Moreover, CeP0.95As0.05 has an ML-estimated bulk modulus of 100 GPa. The material of interest, TlFe4O6, has an ML-estimated elastic constant C12 of 104 GPa.